Surrogate-model predictions

m-HfO₂, Y_Hf-Hfᵢ associate by surrogate DFT-HSE06 (remark: shallow levels aren't counted) -> transition level ε(3+/2+) measured from the VBM 3.68 eV